According to ML-r2SCAN, amorphous Ge47S38Te15 (remark: a learned potential made the glass) has a static dielectric constant of 20.0.
According to ML-r2SCAN, amorphous 88.3ZrO2-11.7La2O3 (mol%) (remark: a learned potential made the glass) has a static dielectric constant of 24.4.
At the ML-r2SCAN level, amorphous 41.7SnO2-39.3SrO-10.1Y2O3-8.9Al2O3 (mol%) (remark: a learned potential made the glass) shows a static dielectric constant of 13.7.
At the ML-r2SCAN level, amorphous Ge33Se45Te22 (remark: a learned potential made the glass) shows a static dielectric constant of 12.7.
According to ML-r2SCAN, amorphous Sb23As16Ge12Se49 (remark: a learned potential made the glass) has a static dielectric constant of 17.2.
According to ML-r2SCAN, amorphous 77.3HfO2-22.7Nb2O5 (mol%) (remark: a learned potential made the glass) has a static dielectric constant of 20.3.
According to ML-r2SCAN, amorphous Si48As26Ge7Se19 (remark: a learned potential made the glass) has a static dielectric constant of 12.3.
At the ML-r2SCAN level, amorphous 59MgO-27SiO2-14TiO2 (mol%) (remark: a learned potential made the glass) shows a static dielectric constant of 10.0.
According to ML-r2SCAN, amorphous Sb24Ge22Si16Te38 (remark: a learned potential made the glass) has a static dielectric constant of 25.0.
According to ML-r2SCAN, amorphous Sn42Si25Te17In16 oxide (remark: a learned potential made the glass) has a static dielectric constant of 11.8.
According to ML-r2SCAN, amorphous 73SiO2-12.4Lu2O3-14.6ZrO2 (mol%) (remark: a learned potential made the glass) has a static dielectric constant of 7.38.
At the ML-r2SCAN level, amorphous Si95O5 (ρ = 2.376 g/cm³) (remark: a learned potential made the glass) shows a static dielectric constant of 16.4.
According to ML-r2SCAN, amorphous Ti41Zr32Bi23Ga4 oxide (remark: a learned potential made the glass) has a static dielectric constant of 26.6.
According to ML-r2SCAN, amorphous Si0.87Al0.1Ca0.03O0.862N0.705 (remark: a learned potential made the glass) has a static dielectric constant of 6.62.
At the ML-r2SCAN level, amorphous B31La16H16C37 (ρ = 2.239 g/cm³) (remark: a learned potential made the glass) shows a static dielectric constant of 15.4.
At the ML-r2SCAN level, amorphous C37Ti44N19 (ρ = 2.852 g/cm³) (remark: a learned potential made the glass) shows a static dielectric constant of 16.3.
At the ML-r2SCAN level, amorphous Zr45Al45Si10 oxide (remark: a learned potential made the glass) shows a static dielectric constant of 14.4.
At the ML-r2SCAN level, amorphous Si55Al28Zr17 oxynitride with 40% N (remark: a learned potential made the glass) shows a static dielectric constant of 9.7.
According to ML-r2SCAN, amorphous 64.3SiO2-33.7HfO2-2Al2O3 (mol%) (remark: a learned potential made the glass) has a static dielectric constant of 6.93.
At the ML-r2SCAN level, amorphous Zr70Ti19Nb11 oxide (remark: a learned potential made the glass) shows a static dielectric constant of 24.8.
At the ML-r2SCAN level, amorphous 72In2O3-15Ga2O3-13.1ZrO2 (mol%) (remark: a learned potential made the glass) shows a static dielectric constant of 16.2.
According to ML-r2SCAN, amorphous 52.7In2O3-25.9Ta2O5-21.4SiO2 (mol%) (remark: a learned potential made the glass) has a static dielectric constant of 15.5.
At the ML-r2SCAN level, amorphous B46Ta38Ni12H4 (ρ = 2.951 g/cm³) (remark: a learned potential made the glass) shows a static dielectric constant of 16.8.
According to ML-r2SCAN, amorphous Ga0.66Al0.17La0.17O0.371N0.753 (remark: a learned potential made the glass) has a static dielectric constant of 15.8.
According to ML-r2SCAN, amorphous Sb30Ge2Se68 (remark: a learned potential made the glass) has a static dielectric constant of 23.3.
According to ML-r2SCAN, amorphous 83.5Al2O3-16.5ZrO2 (mol%) (remark: a learned potential made the glass) has a static dielectric constant of 9.8.
At the ML-r2SCAN level, amorphous Zn72Ga20W8 oxide (remark: a learned potential made the glass) shows a static dielectric constant of 13.4.
According to ML-r2SCAN, amorphous 38.9Al2O3-51.4SiO2-9.7GeO2 (mol%) (remark: a learned potential made the glass) has a static dielectric constant of 6.41.
According to ML-r2SCAN, amorphous Ge23Lu58O19 (remark: a learned potential made the glass) has a static dielectric constant of 16.9.
At the ML-r2SCAN level, amorphous Hf62Zr17Bi12Al9 oxide (remark: a learned potential made the glass) shows a static dielectric constant of 20.3.
At the ML-r2SCAN level, amorphous Si0.78Y0.16Ca0.06O1.24N0.413 (remark: a learned potential made the glass) shows a static dielectric constant of 7.8.
According to ML-r2SCAN, amorphous 56HfO2-26SiO2-11ZrO2-7TiO2 (mol%) (remark: a learned potential made the glass) has a static dielectric constant of 14.3.